Predictions of a model fitted to DFT for possibly hypothetical materials.

At the ML-DFT-r2SCAN level, CrN2 (P-6m2) shows a hole mass of 0.6 m_e.